1. KCuZrSe3 in P21/m: ML-r²SCAN+rVV10 shifted to the HSE06 gap 589 nm birefringence 0.71
2. monoclinic H5IO6 in P21/c: ML-r²SCAN+rVV10 shifted to the HSE06 gap 589 nm birefringence 0.072
3. monoclinic Ge4H13C11SBrO6 in P21: ML-r²SCAN+rVV10 shifted to the HSE06 gap 589 nm birefringence 0.133
4. hexagonal CaGa2P2 in P63/mmc: ML-r²SCAN shifted to the HSE06 gap 589 nm birefringence 0.183
5. monoclinic Li12V2Co3Au3O20 in Cc: ML-r²SCAN+U shifted to the HSE06 gap 589 nm birefringence 0.236
6. tetragonal CuSc2GeO6 in P-42m: ML-r²SCAN shifted to the HSE06 gap 589 nm birefringence 0.103
7. monoclinic Na2GdTl2Cl7 in C2: ML-r²SCAN+rVV10 shifted to the HSE06 gap 589 nm birefringence 0.026
8. monoclinic K3VCl6 in C2/c: ML-r²SCAN+U+rVV10 shifted to the HSE06 gap 589 nm birefringence 0.0182
9. orthorhombic K3Sb(PO3)3F3 in Cmc21: ML-r²SCAN shifted to the HSE06 gap 589 nm birefringence 0.037
10. monoclinic YIn3Se6 in P21/m: ML-r²SCAN shifted to the HSE06 gap 589 nm birefringence 0.27
11. triclinic Se15H20O3 in P-1: ML-r²SCAN+rVV10 shifted to the HSE06 gap 589 nm birefringence 0.45
12. monoclinic Ge4SiTe6 in Cc: ML-r²SCAN+rVV10 shifted to the HSE06 gap 589 nm birefringence 0.84
13. Cd2IrF6 in P-3m1: ML-r²SCAN shifted to the HSE06 gap 589 nm birefringence 0.155
14. triclinic Li2Mn5O10 in P-1: ML-r²SCAN+U shifted to the HSE06 gap 589 nm birefringence 0.37
15. Fr3VCl6 in C2/c: ML-r²SCAN+U+rVV10 shifted to the HSE06 gap 589 nm birefringence 0.0125
16. orthorhombic K2CdGe2O6 in C2221: ML-r²SCAN shifted to the HSE06 gap 589 nm birefringence 0.0226
17. monoclinic NpSe2Cl2 in C2/m: ML-r²SCAN+rVV10 shifted to the HSE06 gap 589 nm birefringence 0.67
18. K5PaO5 in C2/m: ML-r²SCAN+U shifted to the HSE06 gap 589 nm birefringence 0.046
19. rhombohedral BaNi3(CO3)4 in R32: ML-r²SCAN+U shifted to the HSE06 gap 589 nm birefringence 0.195
20. orthorhombic potassium metavanadate in Cmcm: ML-r²SCAN shifted to the HSE06 gap 589 nm birefringence 0.129
21. tetragonal Ca2Al2CuTi3O12 in P4/mmm: ML-r²SCAN shifted to the HSE06 gap 589 nm birefringence 0.076
22. monoclinic Sr2ScF8 in C2/m: ML-r²SCAN shifted to the HSE06 gap 589 nm birefringence 0.83
23. rhombohedral NaK3FeH6 in R-3m: ML-r²SCAN shifted to the HSE06 gap 589 nm birefringence 0.0179
24. monoclinic La4Ga2CuMoO12 in C2/m: ML-r²SCAN shifted to the HSE06 gap 589 nm birefringence 0.31
25. monoclinic NaLiMgS2 in C2: ML-r²SCAN shifted to the HSE06 gap 589 nm birefringence 0.0159
26. rhombohedral In3Ga2F9 in R-3c: ML-r²SCAN shifted to the HSE06 gap 589 nm birefringence 0.027
27. monoclinic K3PaSn2S6 in C2/m: ML-r²SCAN+rVV10 shifted to the HSE06 gap 589 nm birefringence 0.49
28. triclinic C20H30Br2O2P2Pt in P-1: ML-r²SCAN+rVV10 shifted to the HSE06 gap 589 nm birefringence 0.179
29. tetragonal InFeTe2 in P42/m: ML-r²SCAN+rVV10 shifted to the HSE06 gap 589 nm birefringence 0.47
30. LaEr14Hf7Se7O30 in Pbcm: ML-r²SCAN shifted to the HSE06 gap 589 nm birefringence 0.150
31. triclinic C2H20CdN6O12Se2 in P-1: ML-r²SCAN+rVV10 shifted to the HSE06 gap 589 nm birefringence 0.074
32. monoclinic Np(LiF4)2 in C2/m: ML-r²SCAN shifted to the HSE06 gap 589 nm birefringence 0.110